Surrogate-model predictions for possibly hypothetical materials

SnCaN₂ in #166 was studied in ML-r²SCAN+rVV10, where its predicted band-gap energy equals 2.34 eV.
amorphous Si53Ge47 oxynitride with 42% N was studied in ML-r²SCAN (remark: a learned potential made the glass), where its static relative permittivity equals 7.11.
VIr$_{3}$ on an In$_{2}$AsP (001) substrate was studied in ML-r²SCAN with HSE06 band edges (remark: this method failed a lab check), where its Schottky barrier to the conduction band equals 0.06 eV.
the orthorhombic TaMg$_{2}$ (110) surface in No. 71 was studied in ML-r²SCAN, where its surface energy per unit area equals 1.17 J m⁻².